Properties predicted by machine learning:

Compound & Symmetry & Case & Functional & Remark & Result \\
\hline
Ca3Ga2P4 & C2/c & Ga on P's site & ML-r2SCAN with HSE06 band edges & further charges may be stable & acceptor level (0/-) above Ev 0.52 eV \\
HgCd(AsO4)(OH) & Pnma & - & ML-r2SCAN meta-GGA & - & CBM effective mass 0.37 m_e \\
cesium lithium protactinium selenide (Cs₂LiPaSe₄) & P2/m & (001) slab & ML-r2SCAN+rVV10 & - & E_surf 0.33 J/m2 \\
Ca5ThAu3 & R-3m & (0001) surface & ML-r2SCAN meta-GGA & - & E_surf 0.52 J/m2 \\